Machine-learning estimates, not calculations

We ran ML-predicted r2SCAN+rVV10 on a film of IrO₂(101) on SmSI(0001) (remark: this method failed a lab check: work of separation) and found that its separation work is 0.38 J/m². We ran ML-predicted r2SCAN+rVV10 on a film of Tc(10-10) on Ti₃InN(100) and found that its separation work is 4.24 J/m². When a film of Al(111) on Be(10-11) is calculated with ML-predicted r2SCAN+rVV10, the separation work is 2.14 J/m². We ran ML-predicted r2SCAN+rVV10 on a film of TaSb₂(001) on AlGaN₂(100) [wurtzite (11-20)] (remark: this method failed a lab check: work of separation) and found that its separation work is 2.19 J/m². When I4/mmm HfH2(101) on R-3m KYS2(10-14) is calculated with ML-predicted r2SCAN+rVV10 (remark: this method failed a lab check: work of separation), the separation work is 0.71 J/m². When a film of Zr₂Ni(110) on Co₂Al₉(001) is calculated with ML-predicted r2SCAN+rVV10, the separation work is 3.59 J/m². When a film of ZrSi(010) on KYS₂(10-11) is calculated with ML-predicted r2SCAN+rVV10 (remark: this method failed a lab check: work of separation), the separation work is 0.56 J/m². We ran ML-predicted r2SCAN+rVV10 on a film of ZrC(100) on TaMoN(001) and found that its separation work is 1.68 J/m². We ran ML-predicted r2SCAN+rVV10 on a film of Cu₁₅Si₄(110) on WC(10-11) and found that its separation work is 3.85 J/m². We ran ML-predicted r2SCAN+rVV10 on a film of PtTe(0001) on MnSb(10-11) and found that its separation work is 1.05 J/m². We ran ML-predicted r2SCAN+rVV10 on a film of Y₂C₃(100) on TmAu(100) and found that its separation work is 2.74 J/m². When a film of Ti(10-10) on NaCl(100) is calculated with ML-predicted r2SCAN+rVV10 (remark: this method failed a lab check: work of separation), the separation work is 0.74 J/m². When a film of Bi₂Se₃(0001) on RbLaO₂(0001) is calculated with ML-predicted r2SCAN+rVV10, the separation work is 0.33 J/m². We ran ML-predicted r2SCAN+rVV10 on a film of SiTe₂(0001) on NbRh₃(100) and found that its separation work is 2.82 J/m². We ran ML-predicted r2SCAN+rVV10 on P63/mmc Ti2AlC(0001) on Pnnm CaBr2(010) (remark: this method failed a lab check: work of separation) and found that its separation work is 1.02 J/m². When a film of MgTe(10-10) on NiF₂(100) is calculated with ML-predicted r2SCAN+rVV10, the separation work is 0.5 J/m².